monoclinic NiAlW₂O₈ (P2) | ML-r²SCAN+U | shear modulus 95 GPa
InRhAl4Si2 (P4/mmm) | ML-r²SCAN | shear modulus 30.7 GPa
ZrNbIn3Rh2 (Pcca) | ML-r²SCAN | shear modulus 53 GPa
orthorhombic PtCu₂Si₃ (Cccm) | ML-r²SCAN | shear modulus 57 GPa
tetragonal Be₅SiAs₂C (I4̄m2) | ML-r²SCAN | shear modulus 94 GPa
orthorhombic La₂Ti₃O₉ (Pnma) | ML-r²SCAN | shear modulus 86 GPa
monoclinic Ca₂ZrTiO₆ (Pc) | ML-r²SCAN | shear modulus 90 GPa
triclinic C₉H₁₂N₂O₇S (P1̄) | ML-r²SCAN+rVV10 | shear modulus 7.1 GPa
Ti8NbMo12Rh3 (Cmme) | ML-r²SCAN | shear modulus 87 GPa
Ta4C3O2 (C2/m) | ML-r²SCAN | shear modulus 135 GPa
cubic Ac₂V₁₃Si₃Ni₄ (Im3̄m) | ML-r²SCAN | shear modulus 72 GPa
cubic Gd₃MgO (Pm3̄m) | ML-r²SCAN+rVV10 | shear modulus 42.3 GPa
monoclinic Y₄RhTe₃ (P2/c) | ML-GGA-PBEsol | shear modulus 29.6 GPa
LaTa2Zn8PtRh4 (Amm2) | ML-r²SCAN | shear modulus 48.7 GPa
orthorhombic SnMoO₄ (Amm2) | ML-r²SCAN+U | shear modulus 89 GPa
cubic CoIn₂O₄ (Fd3̄m) | ML-r²SCAN+U | shear modulus 59 GPa